Within ML-r²SCAN, quasi-harmonic to first order, YAlTeO6 (P312) is found to have a direction-averaged linear expansion coefficient α_L(300 K) computed with the r2SCAN functional of 4 10⁻⁶/K. Within ML-r²SCAN+rVV10, a (1 0 1)-oriented Zn2GeAs4 surface (Pnma) (from the bulk band edges) is found to have a valence band maximum below the vacuum level of 4.7 eV. HfNi2O4 (I41/amd) was studied in ML-HSE06, on the structure from r²SCAN+U, where its optical permittivity ε_opt equals 4.1. Within ML-r²SCAN+rVV10, the Ta(110)–BaF2(111) (fluorite type) interface (remark: this method failed a lab check) is found to have an interfacial cleavage energy of 0.7 J/m^2. Within ML-HSE06, Si vacancy in K4SiTeSe2S (P21212) (remark: further charges may be stable) is found to have an E(0/−1) - E_VBM of 1.9 eV. Zr at the Dy position in dysprosium oxide (Dy2O3) (C2/m) was studied in ML-DD-RSH-CAM (remark: further charges may be stable; 4f levels left out), where its E(+1/0) - E_VBM equals 5.9 eV. C4H9NO4S (Pc) was studied in ML-r²SCAN+rVV10, where its enthalpy of formation equals -0.5 eV per atom. SrCdTiO4 (P4/nmm) was studied in ML-HSE06, where its predicted VBM–CBM gap equals 3.4 eV. Within ML-r2SCAN, Os4CeC4 (P42/n) is found to have an enthalpy of formation of -0.1 eV per atom. The (001) surface of Mg3ZnSO3 (P-1) (from the bulk band edges) was studied in ML-HSE06, where its valence band maximum below the vacuum level equals 6.1 eV. K at the Sr position in SrSi7P10 (P1) (at the allowed chemical potentials that minimize its formation energy) was studied in ML-r²SCAN with HSE06 band edges (remark: further charges may be stable), where its formation energy ΔE_f with the Fermi level at the center of the bandgap equals 0.6 eV. Within ML-r²SCAN with HSE06 band edges, Be at the Al position in WAl2O6 (P42/mnm) (at the allowed chemical potentials that minimize its formation energy) (remark: further charges may be stable) is found to have a formation energy ΔE_f with the Fermi level at the center of the bandgap of 1.3 eV.